Crystal; Symmetry; Functional; Result
Bi2F2H10O4P10; P-1, #2; ML-r2SCAN+rVV10 shifted to the HSE06 gap; real refractive index (589 nm) 2.3
LuIn10Si2; Immm; ML-r²SCAN; DOS at EF 0.42 per eV per atom
CrKO5Pa; C2/c, #15; ML-r2SCAN+U; splitting between the top valence band and the next same-spin band 0.05 eV
Ga15Mn3Rh3Ta; I4/mcm, #140; ML-r²SCAN; interband contribution to ε2 at 0.75 eV 47